Estimates, from a fitted model

# ML-estimated linear expansion coefficient [10⁻⁶/K]; ML-estimated formation enthalpy [eV/atom]; ML-estimated volume per atom [Å^3]
AsCS3F: 28 -0.37 21.2
Ge$_{0.25}$Si$_{0.75}$O$_{2}$: 11 -2.9 12.77
K$_{0.99}$Fe$_{0.44}$Ga$_{0.56}$O$_{2}$ (R-3m, no. 166): 12 -2.0 15.62
Br$_{0.92}$I$_{0.08}$F$_{3}$: 38 -0.9 16.51
CeAl$_{13}$: 16 -0.17 18.21
Mn$_{0.22}$Co$_{0.78}$Sb$_{2}$O$_{4}$: 10 -1.5 15.41
Ca$_{2}$FeH$_{6}$: 16 -0.57 9.69
LuNdTlC: 10 -0.52 22.3
Sc$_{0.95}$In$_{0.05}$Br$_{3}$: 23 -2.0 30.5
Pd$_{2}$Sn: 17 -0.60 16.38
Cs0.04K0.96Br: 39 -2.0 36.7
Ba$_{4}$Os: 21 0.04 50.3
MnFeMo$_{2}$O$_{2}$: 10 -1.1 12.16
Li$_{3}$Ta$_{0.75}$Nb$_{0.25}$O$_{4}$: 20 -2.7 9.35
CrGaNi$_{2}$: 16 -0.21 12.02
K2AlH5: 23 -0.30 14.89